Surrogate-model predictions

TmAu(110) [Pm-3m] covered by NiSi2(111) [Fm-3m] by estimated r2SCAN+rVV10 -> work of separation 2.6 J m⁻²
TeO3(0001) [R-3c] covered by PtCoO2(0001) [R-3m] by estimated r2SCAN+rVV10 (remark: this method failed a lab check: work of separation) -> work of separation 3.8 J m⁻²
Co(10-10) [P63/mmc] covered by ThSe(100) [Fm-3m] by estimated r2SCAN+rVV10 -> work of separation 3.2 J m⁻²
LaOF(001) [P4/nmm] covered by YPt3(111) [Pm-3m] by estimated r2SCAN+rVV10 (remark: this method failed a lab check: work of separation) -> work of separation 1.1 J m⁻²
FePt(100) [P4/mmm] covered by LaRh2(111) [Fd-3m] by estimated r2SCAN+rVV10 -> work of separation 3.1 J m⁻²
I-4 InPS4(100) on Pnma LaCrO3(110) by estimated r2SCAN+rVV10 -> work of separation 1.2 J m⁻²
Pm-3m LaZn(100) on I4/mcm W2B(211) by estimated r2SCAN+rVV10 -> work of separation 3.6 J m⁻²
Rh(111) [Fm-3m] covered by NiSb2(101) [Pnnm] by estimated r2SCAN+rVV10 -> work of separation 2.8 J m⁻²
Ti3SiC2(0001) [P63/mmc] covered by TaSi2(10-10) [P6422] by estimated r2SCAN+rVV10 -> work of separation 4.1 J m⁻²
R3c BaB2O4(11-20) on Fm-3m SrF2(111) by estimated r2SCAN+rVV10 -> work of separation 0.6 J m⁻²
Al(110) [Fm-3m] covered by SrNbO3(010) [Pnma] by estimated r2SCAN+rVV10 -> work of separation 1.9 J m⁻²
P6/mmm NdGa2(10-11) on Fm-3m Al(111) by estimated r2SCAN+rVV10 -> work of separation 1.9 J m⁻²